Estimates for ideal, clean interfaces

| Compound | Theory | Remark | Work of separation [J/m²] |
|---|---|---|---|
| film of LaBi (100) (Fm-3m) on ZnSb2O6 (100) (P4_2/mnm) | ML-estimated r²SCAN+rVV10 | this method failed a lab check: work of separation | 1.98 |
| film of YGa2 (0001) (P6/mmm) on CdSe (0001)A (P6_3mc) | ML-estimated r²SCAN+rVV10 | this method failed a lab check: work of separation | 2.14 |
| Fe (110)/Al-terminated 211 MAX-type V2AlC (0001) stack | ML-estimated r²SCAN+rVV10 | this method has passed no lab check, and failed one on pairs that react | 4.09 |
| P-6m2 WN(10-12) on P-6m2 MoP(0001) | ML-estimated r²SCAN+rVV10 | - | 5.8 |
| film of Mo3B2 (100) (P4/mbm) on KCl (110) (Fm-3m) | ML-estimated r²SCAN+rVV10 | this method failed a lab check: work of separation | 0.9 |
| film of W2C (111) (Pbcn) on Na (110) (Im-3m) | ML-estimated r²SCAN+rVV10 | - | 1.54 |
| film of YSi2 (11-20) (P6/mmm) on Mg2NF (001) (I4_1/amd) | ML-estimated r²SCAN+rVV10 | this method failed a lab check: work of separation | 0.86 |
| film of GaN (10-10) (P6_3mc) on Sr2Si (100) (Pnma) | ML-estimated r²SCAN+rVV10 | - | 1.6 |
| film of Fe3Si (111) (Fm-3m) on SrIn2P2 (0001) (P6_3/mmc) | ML-estimated r²SCAN+rVV10 | this method failed a lab check: work of separation | 3.2 |
| film of TaAs (001) (I4_1md) on TbN (100) (Fm-3m) | ML-estimated r²SCAN+rVV10 | this method failed a lab check: work of separation | 3.81 |
| CoAl (110)/N-terminated TaN (10−12) (tungsten carbide type) stack | ML-estimated r²SCAN+rVV10 | this method has passed no lab check, and failed one on pairs that react | 2.43 |
| P63/mmc BN(0001) on F-43m ZnS(111)B | ML-estimated r²SCAN+rVV10 | - | 0.36 |
| film of ScAlO3 (100) (Pnma) on KTaO3 (110) (Pm-3m) | ML-estimated r²SCAN+rVV10 | - | 1.6 |
| film of RuO2 (100) (P4_2/mnm) on LaCd (110) (Pm-3m) | ML-estimated r²SCAN+rVV10 | - | 3.72 |
| Pnma TiB(001) on Pa-3 ZnSe2(110) | ML-estimated r²SCAN+rVV10 | this method failed a lab check: work of separation | 3.35 |
| film of Tc (0001) (P6_3/mmc) on PtSi (101) (Pnma) | ML-estimated r²SCAN+rVV10 | - | 3.78 |
| film of PtGe2 (110) (Pnnm) on ScGe (010) (Cmcm) | ML-estimated r²SCAN+rVV10 | - | 1.82 |
| film of Cd2GeAs4 (001) (Pnma) on Cu2ZnGeS4 (001) (I-42m) | ML-estimated r²SCAN+rVV10 | - | 0.58 |
| Fm-3m MnO(100) on I-43m Ca4Al6O13(100) | ML-estimated r²SCAN+rVV10 | - | 1.32 |
| Cd (0001)/Ca-terminated orthorhombic perovskite-type CaZrO3 (010) stack | ML-estimated r²SCAN+rVV10 | this method failed a lab check: a work of adhesion's change between two substrates | 0.71 |
| film of Ni (111) (Fm-3m) on MgBr2 (0001) (P-3m1) | ML-estimated r²SCAN+rVV10 | this method failed a lab check: work of separation | 0.38 |
| film of Mo5Si3 (101) (I4/mcm) on Rb2S (111) (Fm-3m) | ML-estimated r²SCAN+rVV10 | this method failed a lab check: work of separation | 0.99 |
| Tl (0001)/α-MoB-type MoB (110) stack | ML-estimated r²SCAN+rVV10 | this method has passed no lab check, and failed one on pairs that react | 1.58 |
| film of ScS (100) (Fm-3m) on La (0001) (P6_3/mmc) | ML-estimated r²SCAN+rVV10 | - | 1.33 |
| film of BiPO4 (10-10) (P3_121) on HfS2 (0001) (P-3m1) | ML-estimated r²SCAN+rVV10 | - | 0.11 |
| film of BaAl2O4 (0001) (P6_322) on CuPN2 (100) (I-42d) | ML-estimated r²SCAN+rVV10 | - | 1.95 |
| Pnnm OsAs2(010) on I-42d AgAlSe2(103) | ML-estimated r²SCAN+rVV10 | - | 1.03 |
| film of Li (111) (Im-3m) on TiRu (110) (Pm-3m) | ML-estimated r²SCAN+rVV10 | - | 2.31 |
| film of Hf (0001) (P6_3/mmc) on Co2MnSn (111) (Fm-3m) | ML-estimated r²SCAN+rVV10 | - | 4.81 |
| AgMg (110)/Sc-terminated aluminium diboride-type ScB2 (0001) stack | ML-estimated r²SCAN+rVV10 | this method has passed no lab check, and failed one on pairs that react | 2.29 |
| film of HoTl (110) (Pm-3m) on Ho (10-10) (P6_3/mmc) | ML-estimated r²SCAN+rVV10 | - | 2.07 |
| film of ThN (111) (Fm-3m) on Rh (111) (Fm-3m) | ML-estimated r²SCAN+rVV10 | - | 5.3 |